Predictions of a model fitted to DFT for real and hypothetical materials

ML-r2SCAN+U shifted to the HSE06 gap predicts that MgVP2O6N [C2] has a n(589 nm) of 1.75.
ML-DFT-r2SCAN gives CuCa<sub>2</sub>As<sub>2</sub> [P4mm, No. 99] an unscreened plasma energy of the conduction electrons of 3.09 eV.